- (331)-oriented GaRhCoTa surface (space group F-43m, no. 216): ML-r2SCAN+rVV10 workfunction 4.60 eV
- Pb(111) coating on α-silicon nitride-type Si3N4(10−10): ML-r2SCAN+rVV10 with HSE06 band edges Schottky barrier Φn 4.06 eV
- 4H-SiC(0001)–BaSi interface: ML-r2SCAN meta-GGA interfacial energy per unit area (γ_int) 1.85 J/m^2
- HfBaAs2 (space group P4/nmm, no. 129), As_i: ML-HSE06 hybrid DFT (remark: further charges may be stable) donor level (0/+) above Ev 0.54 eV
- amorphous S56Se44: ML-r2SCAN+rVV10 (remark: a learned potential made the glass) formation energy per atom (E_form) 0.09 eV per atom
- amorphous Sr0.58Nb0.26Si0.16O0.62N0.62: ML-r2SCAN with HSE06's shift (remark: a learned potential made the glass; this method failed a lab check) predicted optical band gap (Tauc) 3.34 eV
- InP (space group F-43m, no. 216), Zn_In, under the most favorable growth conditions for the defect: ML-r2SCAN+rVV10 with HSE06 band edges (remark: further charges may be stable) energy of defect formation with the Fermi level at the gap centre 0.23 eV
- Nb3Ti on amorphous Al2O3 with 7 O/nm² between them: ML-r2SCAN meta-GGA (remark: a learned potential made the glass; this method failed a lab check) Φm,eff 4.13 eV
- MnZr2SrN4 (space group Cmcm, no. 63): ML-r2SCAN meta-GGA predicted E_gap 0.00 eV
- antifluorite Mg2C, Sc_C: ML-DD-RSH-CAM (remark: further charges may be stable) acceptor ionization energy (-/0) 1.29 eV
- (10-1)-oriented AlRbP2O7 surface (space group P-1, no. 2), from the bulk band edges: ML-r2SCAN meta-GGA IP 7.31 eV
- junction between LaAl0.75Sc0.25O3 and BiAlO3, (001) orientation, at the in-plane lattice constant of KNbO3: an ML model of a dielectric-dependent hybrid + SOC (remark: this method failed a lab check) band offset CBM(BiAlO3) − CBM(LaAl0.75Sc0.25O3) -2.50 eV
- amorphous (Al2O3)0.325(MgO)0.623(SrO)0.053: ML-r2SCAN meta-GGA (remark: a learned potential made the glass) predicted Eg including tail states 3.70 eV
- C2H7AgB6O (space group P21/c, no. 14): ML-r2SCAN+rVV10 mh 3.7 m₀
- 1L-BiOCl/Ru(10-11) interface: ML-r2SCAN+rVV10 with HSE06 band edges (remark: this method failed a lab check) Schottky barrier Φn -0.31 eV
- (001)-oriented Na2SO3 surface (space group P21, no. 4): ML-r2SCAN meta-GGA surface energy 0.33 J/m^2
- Sn6Co2Fe3Sb3O28 (space group P4/nmm, no. 129): ML-r2SCAN+U B0 207 GPa
- W3Ba on amorphous SiO2: ML-r2SCAN meta-GGA (remark: a learned potential made the glass; this method failed a lab check) Φm,eff 2.91 eV
- InPbCaNaSe4 (space group R-3, no. 148): ML-r2SCAN meta-GGA B0 48.1 GPa
- InGaAs2(001)–V5Si3 interface: ML-r2SCAN meta-GGA interfacial energy per unit area (γ_int) 1.29 J/m^2
- Sr3AsP (space group Pnma), (001) surface, from the bulk band edges: ML-HSE06 hybrid DFT IP 2.89 eV
- (201)-oriented Ru3Pt2ZnO12 surface (space group P-421m, no. 113): ML-r2SCAN meta-GGA workfunction 6.18 eV
- CoZnHf3CaO8 (space group Amm2, no. 38): ML-PBEsol+U ε∞ 5.21
- amorphous Ga11Si24As25Te15Se25 (at.%): ML-r2SCAN+D3 (remark: a learned potential made the glass) formation energy per atom (ΔEf) -0.15 eV per atom
- junction between Si0.78125Ge0.21875 and Si0.65625Ge0.34375, (001) orientation, at the in-plane lattice constant of Si0.75Ge0.25: ML-HSE06 + SOC (remark: this method failed a lab check) band offset VBM(Si0.78125Ge0.21875) − VBM(Si0.65625Ge0.34375) -0.11 eV
- Ag2CuS2 (space group Immm): ML-r2SCAN meta-GGA intraband plasma frequency 3.29 eV
- CoNa2S2 (space group Ibam, no. 72), Na_S, under the most favorable growth conditions for the defect: ML-r2SCAN+rVV10 with HSE06 band edges (remark: further charges may be stable) energy of defect formation with the Fermi level at the gap centre 2.45 eV
- RbKHfS3 (space group P21/m): ML-r2SCAN meta-GGA mh 1.51 m₀
- Cu2CaF8 (space group C2, no. 5): ML-r2SCAN meta-GGA (remark: without LO-TO splitting) highest phonon wavenumber at q = 0 (without LO–TO splitting) 662 1/cm
- Ce(001) coating on YF3(010): ML-r2SCAN+rVV10 with HSE06 band edges Schottky barrier Φn 2.53 eV
- amorphous Ga50Sb24Se26 (at.%): ML-r2SCAN+D3 (remark: a learned potential made the glass) formation energy per atom (ΔEf) -0.28 eV per atom
- amorphous Ga9Sb6Te50S35 (at.%): ML-r2SCAN+D3 (remark: a learned potential made the glass) predicted bandgap energy with band tails omitted 0.98 eV